Note: every value here is a machine-learned estimate of the named method's result; none was calculated or measured. Some random noise has been added.

Note on the Zr interstitial at the interface between Ir2Si and Ge(110) (remark: an idealized interface): interface segregation energy (lowest-energy interface site minus semiconductor bulk site) with estimated r2SCAN is -3.1 eV.
What does estimated HSE06 give for the neutral-pair binding energy of Si (Fd-3m) containing substitutional Ga and Pt on the Si sublattice as nearest neighbours? about 0.23 eV.
The estimated HSE06 number for the binding energy of a single S atom replacing Ge immediately neighbouring Al on the Ge sublattice in SiGe, ordered as zinc blende (the real alloy is random) (remark: all defects neutral) is 1.0 eV.
In the case of substitutional In on the Te site with an adsorbed Sc atom as its nearest neighbour in monolayer MoTe2, the binding energy (cost of moving the two defects far apart, all species neutral) from estimated HSE06 is 2.02 eV.
With the estimated r2SCAN functional, the segregation energy (final minus initial energy as the dopant leaves the semiconductor interior for the best interface site) for an interstitial Pd atom sitting between the amorphous SiO2 film and the SiGe3(001) surface (remark: an idealized interface; a learned potential made the glass) works out to -1.1 eV.
Next is a single Al atom replacing Si at the interface between Yb3Ge5 and Si(111) (remark: an idealized interface), where estimated r2SCAN puts the segregation energy (final minus initial energy as the dopant leaves the semiconductor interior for the best interface site) at -0.9 eV.
Turning to the Co(0001)/Al-ended Ti2AlN(0001) (211 MAX structure) interface after the addition of Ti at an areal density of 2.9 nm^-2 (remark: not checked against measurements), the estimated r2SCAN work of separation amounts to 3.5 J/m².
Estimated HSE06 neutral-pair binding energy (positive when the pair is more stable than its separate neutral parts) for the N_i defect adjacent to one Cu atom in an interstitial position in Sc2O3: about 3.8 eV.
The estimated r2SCAN functional places the dopant segregation energy (best interface site relative to the semiconductor interior, negative if the interface is preferred) for substitutional C on the Si site at the junction of Ca and SiGe(001) (remark: an idealized interface) at 0.03 eV.
As for an interstitial Al atom at the interface between Er5Si3 (Mn5Si3 type) and SiGe(001) (remark: an idealized interface), the best-site segregation energy (interface minus semiconductor interior) with estimated r2SCAN comes out at about -3.1 eV.
The entry for the first-neighbour pair formed by an extra B atom between lattice sites and Nb at an interstitial site in θ-Al2O3 records the estimated HSE06 complex binding energy (sum of the two neutral formation energies minus that of the neutral pair) as 3.4 eV.
